Formula & Symmetry & System & Functional & Lattice contribution to the thermal diffusivity [mm²/s] \\
\hline
Rb2PdI2Br4 & I4/mmm & at 300 K & ML-r2SCAN+rVV10 & 0.363 \\
As1 Ca1 Mg1 P1 Sn1 & Amm2 & at a temperature of 300 K & ML-r²SCAN & 1.68 \\
In1 O6 Sb1 Zr1 & P-31c & at a temperature of 300 K & ML-r²SCAN & 3.48 \\
NdCrO3 (neodymium chromite) & Pnma & at a temperature of 300 K & ML-r2SCAN+U & 3.20 \\
gadolinium bismuth sulfide (Gd3BiS3) & C2/m & at a temperature of 300 K & ML-r²SCAN & 1.51 \\
zinc manganese telluride (ZnMnTe2) & P-4m2 & at a temperature of 300 K & ML-r2SCAN+rVV10 & 7.7 \\
strontium zirconium selenide (Sr3ZrSe5) & Pmma & at a temperature of 300 K & ML-r²SCAN & 1.00 \\
lanthanum neodymium zirconium oxide (LaNdZr2O7) & Imma & at a temperature of 300 K & ML-r2SCAN+U & 0.73 \\
As1 O72 Ta15 Zn32 & P3 & at a temperature of 300 K & ML-r²SCAN & 0.74 \\
lithium beryllium tin selenide (Li2BeSnSe4) & I-42m & at a temperature of 300 K & ML-r2SCAN+rVV10 & 5.6 \\
copper lead oxide (CuPbO3) & Pmma & at a temperature of 300 K & ML-r2SCAN+rVV10 & 2.34 \\
silver chromium titanium sulfide (AgCrTiS4) & P2/m & at a temperature of 300 K & ML-r²SCAN & 0.80 \\
Cr1 P2 Se7 Tl1 & P2 & at a temperature of 300 K & ML-r2SCAN+rVV10 & 0.316 \\
Sr3Ho2Cu2PtO10 & C2/m & at 300 K & ML-r²SCAN & 1.41 \\
O6 Sb1 Sr2 Tm1 & P21/c & at a temperature of 300 K & ML-r²SCAN & 1.49 \\
lanthanum scandium chromium oxide (La3ScCr4O12) & P2/c & at a temperature of 300 K & ML-r2SCAN+U & 2.04 \\
MnNbAsO6 & Cm & at 300 K & ML-r2SCAN+U & 1.70 \\
Li4GeS4 (lithium thiogermanate) & P-421c & at a temperature of 300 K & ML-r²SCAN & 1.36 \\
Mg1 Se4 Te4 Ti2 W3 & Fd-3m & at a temperature of 300 K & ML-r2SCAN+rVV10 & 2.26 \\
Cl3 P4 & Fdd2 & at a temperature of 300 K & ML-r²SCAN & 0.42 \\
LiYSiO4 & Pnma & at 300 K & ML-r²SCAN & 1.19 \\
Ca3V2CoCl3O9 & P-1 & at 300 K & ML-r²SCAN & 0.72 \\
KSrP & P-62m & at 300 K & ML-r2SCAN+rVV10 & 1.25 \\
SrCuSn2O6 & Pmc21 & at 300 K & ML-r²SCAN & 2.00 \\